Properties predicted by machine learning (not calculations):

When monoclinic Th2PbRb2Te6 (#12) is calculated with ML-r2SCAN+rVV10, the electron band mass is 1.22 m_e.

When a Tm (0001) (P63/mmc)/HfO2 (110) (Fm-3m) stack is calculated with ML-r2SCAN+rVV10 with HSE06 band edges (remark: this method failed a lab check; 4f levels left out), the E_c − E_F at the interface is 0.81 eV.

We ran ML-r2SCAN meta-GGA on hexagonal LaGa4Si4NiPt12 (#187) and found that its modulus of rigidity (G) is 64 GPa.

We ran ML-r2SCAN+rVV10 on a CuZn (110)/CeO2 (110) (fluorite structure) stack (remark: this method failed a lab check) and found that its interface separation energy is 1.24 J m-2.

We ran ML-r2SCAN meta-GGA on the (210) surface of Ca3SbN (Pm-3m) and found that its surface energy σ is 1.10 J m-2.

When InAs (001) with a Ta3B4 overlayer is calculated with ML-r2SCAN with HSE06 band edges (remark: this method failed a lab check), the E_c − E_F at the interface is -0.35 eV.

We ran ML-r2SCAN meta-GGA on amorphous Nb56Bi31Co13 oxide (remark: a learned potential made the glass) and found that its static relative permittivity ε_r is 25.7.

When orthorhombic C11H12Tl2N2S2 (#43) is calculated with ML-r2SCAN+rVV10, the E_form is -0.03 eV atom⁻¹.

We ran ML-HSE06 hybrid DFT on the (001) surface of NaInP2 (P-421m) (from the bulk band edges) and found that its valence band maximum below the vacuum level is 3.37 eV.

When an isolated Cu solute atom in face-centered cubic Pd is calculated with ML-r2SCAN meta-GGA, the solution energy E_sol (elemental solute reference) is -0.19 eV.

When AlGaN2 (0001) with a Zr5Ge3 overlayer is calculated with ML-r2SCAN with HSE06 band edges (remark: this method failed a lab check), the E_c − E_F at the interface is 0.90 eV.

We ran ML-r2SCAN meta-GGA on AlN (10-10) with a VN overlayer and found that its γ_int is 1.88 J m-2.

When the (110) orthorhombic Cu2SrGeTe4 surface (#40) is calculated with ML-r2SCAN+rVV10, the surface energy σ is 0.46 J m-2.

We ran ML-r2SCANh on TmLiS2 (I41md) and found that its static ε_r is 19.6.

When a film of BiOCl (001) (P4/nmm) on Pt (100) (Fm-3m) is calculated with ML-r2SCAN+rVV10 (remark: this method failed a lab check), the work of separation per unit area is 0.85 J m-2.

When amorphous Mo67Mn33 at 2.189 g/cm³ is calculated with ML-r2SCAN+rVV10 (remark: a learned potential made the glass), the per-atom formation energy is 0.43 eV atom⁻¹.